ML-DFT-r2SCAN gives AlIrO₄ in No. 109 a formation energy per atom of -1.85 eV atom⁻¹. ML-r2SCAN+rVV10 gives amorphous La80Ba20 oxynitride with 11% N (remark: a learned potential made the glass) a mass density of 5.93 g/cm3.